Machine-learning estimates, not calculations

ML-HSE06 run on quartz (SiO2) (P3221, trigonal), complex of vanadium in an interstitial position and a P-for-Si substitution finished: binding energy of the complex for P_Si (q = +1) + vanadium_i (q = 0) → (P_Si–vanadium_i) (q = +1) (energy cost of separating the pair) = 1.28 eV
ML-estimated HSE06 run on CdTe, H_i–Sb_Cd pair finished: binding energy of the complex for neutral defects (energy cost of separating the pair) = 1.11 eV
ML-predicted HSE06 run on wurtzite BeO, Ti_Be–Hf_Be pair finished: binding energy of the complex for neutral defects (energy cost of separating the pair) = 1.57 eV
estimated HSE06 run on monoclinic ZrO2, O_i–Ca_Zr pair finished: binding energy of the complex for Ca_Zr (q = 0) + O_i (q = 0) → (Ca_Zr–O_i) (q = 0) (energy cost of separating the pair) = 1.4 eV
estimated HSE06 run on anatase TiO2 (I41/amd), Si on Ti's site next to W on Ti's site finished: binding energy of the complex for Si_Ti (q = 0) + W_Ti (q = +1) → (Si_Ti–W_Ti) (q = +1) (energy cost of separating the pair) = 0.08 eV
ML-estimated HSE06 run on ferroelectric orthorhombic HfO2, Li_Hf–C_O pair finished: binding energy of the complex for C_O (q = 0) + Li_Hf (q = -3) → (C_O–Li_Hf) (q = -3) (energy cost of separating the pair) = 0.6 eV
ML-estimated HSE06 run on CaF2 (Fm-3m), W on Ca's site next to interstitial Cr finished: binding energy of the complex for W_Ca (q = -1) + Cr_i (q = -1) → (W_Ca–Cr_i) (q = -2) (energy cost of separating the pair) = 1.89 eV
ML-estimated HSE06 run on monoclinic ordered Hf0.5Zr0.5O2 (Pc, monoclinic), V_O–Al_Hf pair, atomically ordered alloy finished: binding energy of the complex for Fermi level at the conduction band minimum (energy cost of separating the pair) = -0.21 eV
surrogate HSE06 run on 4H-SiC (P63mc), Sc on C's site next to interstitial Li finished: binding energy of the complex for Sc_C (q = -1) + Li_i (q = +1) → (Sc_C–Li_i) (q = 0) (energy cost of separating the pair) = 1.27 eV
ML-HSE06 run on β-Si3N4, La_Si–Al_Si pair finished: binding energy of the complex for Al_Si (q = 0) + La_Si (q = 0) → (Al_Si–La_Si) (q = 0) (energy cost of separating the pair) = 0.77 eV
ML-HSE06 run on Si, Na_i–F_Si pair finished: binding energy of the complex for F_Si (q = -1) + Na_i (q = +1) + e⁻ → (F_Si–Na_i) (q = -1) (energy cost of separating the pair) = 1.43 eV
surrogate HSE06 run on antiferrodistortive SrTiO3, Ca_Ti–B_Sr pair finished: binding energy of the complex for neutral defects (energy cost of separating the pair) = 2.93 eV
ML-HSE06 run on zinc-blende Si0.5Ge0.5, F_Si–B_Si pair, atomically ordered alloy finished: binding energy of the complex for B_Si (q = -1) + F_Si (q = +2) → (B_Si–F_Si) (q = +1) (energy cost of separating the pair) = 0.67 eV
surrogate HSE06 run on GaN, W_Ga–Sn_Ga pair finished: binding energy of the complex for Sn_Ga (q = +1) + W_Ga (q = 0) + e⁻ → (Sn_Ga–W_Ga) (q = 0) (energy cost of separating the pair) = 0.12 eV
surrogate HSE06 run on AlN, Zn_Al–Lu_Al pair finished: binding energy of the complex for Lu_Al (q = 0) + Zn_Al (q = -1) → (Lu_Al–Zn_Al) (q = -1) (energy cost of separating the pair) = 0.05 eV
ML-estimated HSE06 run on monoclinic InGaZnO4 (P2/m, monoclinic), Y_In–Mg_Zn pair, atomically ordered alloy finished: binding energy of the complex for Mg_Zn (q = 0) + Y_In (q = 0) → (Mg_Zn–Y_In) (q = 0) (energy cost of separating the pair) = 0.02 eV
surrogate HSE06 run on cubic Y2O3 (Ia-3), Te on O's site next to interstitial vanadium (V, which isn't a vacancy) finished: binding energy of the complex for Te_O (q = 0) + vanadium_i (q = 0) → (Te_O–vanadium_i) (q = 0) (energy cost of separating the pair) = 0.6 eV
ML-estimated HSE06 run on GaAs, Cr_i–Be_Ga pair finished: binding energy of the complex for Be_Ga (q = -1) + Cr_i (q = +1) → (Be_Ga–Cr_i) (q = 0) (energy cost of separating the pair) = 0.54 eV
surrogate HSE06 run on zinc-blende AlAs (F-43m), Te on As's site next to interstitial Cl finished: binding energy of the complex for Te_As (q = +1) + Cl_i (q = -1) → (Te_As–Cl_i) (q = 0) (energy cost of separating the pair) = 0.6 eV
ML-predicted HSE06 run on β-Ga2O3 (C2/m, monoclinic), N_O–C_O pair finished: binding energy of the complex for Fermi level at the host's own trapped hole's level (energy cost of separating the pair) = -1.94 eV
ML-predicted HSE06 run on diamond (C), C_i–Ga_C pair finished: binding energy of the complex for Ga_C (q = +1) + C_i (q = +1) → (Ga_C–C_i) (q = +2) (energy cost of separating the pair) = 4.2 eV
ML-predicted HSE06 run on theta-Al2O3, Ni_i–Ag_Al pair finished: binding energy of the complex for Ag_Al (q = 0) + Ni_i (q = +2) → (Ag_Al–Ni_i) (q = +2) (energy cost of separating the pair) = 1.65 eV
ML-predicted HSE06 run on 2H-MoS2 (P63/mmc, hexagonal), Se_S–Sc_Mo pair finished: binding energy of the complex for Sc_Mo (q = -1) + Se_S (q = 0) → (Sc_Mo–Se_S) (q = -1) (energy cost of separating the pair) = 0.02 eV
ML-HSE06 run on InP, complex of vanadium in an interstitial position and a Mg-for-In substitution finished: binding energy of the complex for Mg_In (q = -1) + vanadium_i (q = +3) → (Mg_In–vanadium_i) (q = +2) (energy cost of separating the pair) = 1.2 eV
ML-HSE06 run on GaSb, Si_Ga–O_Sb pair finished: binding energy of the complex for O_Sb (q = -1) + Si_Ga (q = +1) → (O_Sb–Si_Ga) (q = 0) (energy cost of separating the pair) = 0.76 eV
surrogate HSE06 run on CuAu-I ordered InGaAs2 (P-4m2), Nb on Ga's site next to interstitial F, an ordered alloy finished: binding energy of the complex for Nb_Ga (q = 0) + F_i (q = -1) → (Nb_Ga–F_i) (q = -1) (energy cost of separating the pair) = 0.38 eV
ML-HSE06 run on cuprite (Cu2O), Te_O–C_O pair finished: binding energy of the complex for C_O (q = 0) + Te_O (q = +2) → (C_O–Te_O) (q = +2) (energy cost of separating the pair) = 1.52 eV
ML-predicted HSE06 run on bixbyite In2O3, F_i–Ag_In pair finished: binding energy of the complex for Ag_In (q = 0) + F_i (q = 0) → (Ag_In–F_i) (q = 0) (energy cost of separating the pair) = 0.58 eV
ML-predicted HSE06 run on cubic BN, Fe_B–Be_B pair finished: binding energy of the complex for neutral defects (energy cost of separating the pair) = 1.66 eV
surrogate HSE06 run on orthorhombic Si2N2O (Cmc21, orthorhombic), F_i–Sc_Si pair finished: binding energy of the complex for Sc_Si (q = -1) + F_i (q = 0) → (Sc_Si–F_i) (q = -1) (energy cost of separating the pair) = 1.01 eV
surrogate HSE06 run on ZnSe, Si_Se–Mo_Zn pair finished: binding energy of the complex for Mo_Zn (q = +1) + Si_Se (q = -1) → (Mo_Zn–Si_Se) (q = 0) (energy cost of separating the pair) = 1.74 eV
ML-HSE06 run on GaP, V_Ga–P_Ga pair finished: binding energy of the complex for neutral defects (energy cost of separating the pair) = 2.77 eV